{"formula": "glassy Sb0.24Te0.44S0.32", "xc": "ML-r2SCAN+rVV10", "remark": "a learned potential made the glass", "material density [g/cm3]": 5.00}
{"formula": "a-ZrO2 with a CoSc overlayer, interfacial oxygen 4.5 nm⁻²", "xc": "ML-r²SCAN", "remark": "a learned potential made the glass", "work of separation W_sep without relaxation [J m-2]": 4.16}
{"formula": "I4/mmm Bi2O2Te(101) on Pm-3m Ni3Si(111)", "xc": "ML-r2SCAN+rVV10", "remark": "this method failed a lab check", "interface separation energy [J m-2]": 1.45}
{"formula": "TiBaO3", "sg": "P4mm", "case": "interstitial oxygen", "xc": "ML-HSE", "remark": "further charges may be stable", "donor level (0/1+) above Ev [eV]": 0.64}
{"formula": "(210)-oriented WYBaKO6 surface", "sg": "F-43m", "xc": "ML-r²SCAN", "IP [eV]": 4.68}
{"formula": "glassy silicon boron calcium yttrium oxynitride (B/(Si+B+Ca+Y) = 0.24, Ca/(Si+B+Ca+Y) = 0.17, Y/(Si+B+Ca+Y) = 0.08, N/(N+O) = 0.39)", "xc": "ML-r2SCAN with HSE06's shift", "remark": "a learned potential made the glass; this method failed a lab check", "predicted Tauc gap energy ET [eV]": 5.03}
{"formula": "Ca5Sb3/6H-SiC(0001) Schottky junction", "xc": "ML-r2SCAN with HSE06 band edges", "remark": "this method failed a lab check", "n-type SBH [eV]": 0.76}
{"formula": "TaAlCuAu", "sg": "Imm2", "xc": "ML-r²SCAN", "bulk modulus K [GPa]": 174}
{"formula": "(001)-oriented VScPO6 surface", "sg": "P1", "xc": "ML-r2SCAN+U", "surface formation energy [J m-2]": 0.79}
{"formula": "Li3AsO", "sg": "P1", "case": "indium at an interstitial site", "xc": "an ML model of the study of a defect (r2SCAN, against HSE06's band edges)", "remark": "further charges may be stable", "E_form (mid-gap Fermi level, growth conditions favoring the defect) [eV]": 3.44}
{"formula": "(11-2)-oriented Ba2SrGa2O6 surface", "sg": "C2/m", "case": "from the bulk band edges", "xc": "ML-HSE", "IP [eV]": 5.84}
{"formula": "KSmHP3O10", "sg": "C2/c", "xc": "ML-r²SCAN", "remark": "without LO-TO splitting", "highest optical phonon frequency at Γ [cm-1]": 2269}
{"formula": "MnO12S2", "sg": "P-1", "xc": "ML-r2SCAN+rVV10", "E_form [eV/atom]": -0.96}
{"formula": "(10-1)-oriented NbGa4O8 surface", "sg": "C2/m", "case": "from the bulk band edges", "xc": "ML-r²SCAN", "IP [eV]": 4.25}
{"formula": "glassy Ge0.18As0.11Se0.71", "xc": "ML-r2SCAN+rVV10", "remark": "a learned potential made the glass", "formation energy per atom (E_form) [eV/atom]": -0.11}
{"formula": "amorphous SiO2/HfO2 with a mixed-oxide dipole layer (75% Na, 25% Dy)", "xc": "ML-r²SCAN", "remark": "a learned potential made the glass; this method failed a lab check; the HfO2 is largely crystalline", "threshold voltage shift [V]": -1.351}